Machine-learning estimates, not calculations

zinc-blende GaP [F-43m], silicon replacing a gallium atom beside bromine substituting for phosphorus / ML-predicted HSE06 (remark: shallow levels aren't counted) / ε(+2/+1) − E_V: 0.98 eV
cubic InP [F-43m], complex of Ga substituting for P and As occupying one P site at nearest-neighbour separation / estimated HSE06 (remark: shallow levels aren't counted) / energy of the -1/-2 transition above the valence band top: 1.18 eV
β-Si3N4, Be_Si-Hf_Si pair / estimated HSE06 (remark: shallow levels aren't counted) / energy of the -1/-2 transition above the valence band top: 1.54 eV
diamond cubic Si [Fd-3m], Ga_Si-Pd_Si pair / ML-predicted HSE06 (remark: shallow levels aren't counted) / transition level above valence band (+1/0): 0.45 eV
wurtzite AlN, nearest-neighbour pair of the Al_N substitutional defect and P at a site normally held by Al / ML-predicted HSE06 (remark: shallow levels aren't counted) / transition level above valence band (-1/-2): 4.64 eV
monoclinic HfO2, Na interstitial beside a Sn_Hf substitution / ML-predicted HSE06 (remark: shallow levels aren't counted) / +1/-1 charge-state transition energy above the VBM: 4.26 eV
2H-MoS2, Hf_Mo substitution next to a vacant Mo site / ML-estimated HSE06 (remark: shallow levels aren't counted) / 0/-1 thermodynamic level (from VBM): 0.04 eV
anatase TiO2, first-neighbour pair formed by Al occupying one Ti site and Fe at an interstitial site / ML-predicted HSE06 (remark: shallow levels aren't counted) / thermodynamic +1/0 level above the valence band: 2.49 eV